Output of a DFT surrogate for real and hypothetical materials.

compound  space group  system  theory  median τ of heat-carrying phonons [ps]
perovskite SmScO₃  -  temp. 300 K  ML-DFT-r2SCAN  16.2
Na3Ca4AgAs4  P1  at 300 K  ML-r2SCAN+rVV10  7.3
RaAsSb  Pm  at 300 K  ML-DFT-r2SCAN  9.4
Na2NiTeO6  I-42m  at 300 K  ML-r2SCAN+U  3.94
RaLa₄Ti₄O₁₅  #165  temp. 300 K  ML-DFT-r2SCAN  3.35
Ca₂SbGaO₆  #14  temp. 300 K  ML-DFT-r2SCAN  7.6
PtSe₂F  #12  temp. 300 K  ML-r2SCAN+rVV10  18.1
HfSi2O6  C2/c  at 300 K  ML-DFT-r2SCAN  15.7